Estimates, from a fitted model

# ML-estimated low-frequency dielectric constant
Al0.1Fe0.9Mn0.7CoO4, 15.9
BaBr4CeCl, 9.0
B6Ca5Li8O18, 9.0
Cl10Fe3K4, 6.8
AlRbSe2, 7.4
B2O7Rb2Rh2, 6.7
CoMoO6Se (P21212, orthorhombic), 11.0
RbH2SeCO3, 6.2
KO12V4Yb, 11.5
AgCl13Te3, 9.6
La6O19Si3Ti2, 18.6
As4Cl3N10Rb13, 7.6
K1.43Ag0.57MoO4, 8.1
Eu3P5O14, 7.0
AsBeK4NO4, 7.6
KScAs2O7 (P21/c), 8.9